According to ML-DFT (r2SCAN), amorphous Ni77Nb23 oxide (remark: a learned potential made the glass) has an ε(0) of 16. At the ML-DFT (r2SCAN) level, amorphous Si72Mg28 oxynitride with 23% N (remark: a learned potential made the glass) shows an ε(0) of 6.8. According to ML-DFT (r2SCAN), a-Si-Te-Ge (33 at.% Te and 32 at.% Ge, balance Si) (remark: a learned potential made the glass) has an ε(0) of 18. According to ML-DFT (r2SCAN), amorphous Pt69Ba16B15 oxynitride with 48% N (remark: a learned potential made the glass) has an ε(0) of 16. According to ML-DFT (r2SCAN), amorphous Al0.39La0.33Si0.28O1.64 (remark: a learned potential made the glass) has an ε(0) of 12. According to ML-DFT (r2SCAN), amorphous Si73Al15Mo12 oxide (remark: a learned potential made the glass) has an ε(0) of 4.7. At the ML-DFT (r2SCAN) level, amorphous silicon boron calcium oxynitride (Si0.73B0.14Ca0.13O1.543N0.171) (remark: a learned potential made the glass) shows an ε(0) of 5.3. At the ML-DFT (r2SCAN) level, amorphous Ti0.55La0.25Nb0.2O1.97 (remark: a learned potential made the glass) shows an ε(0) of 27.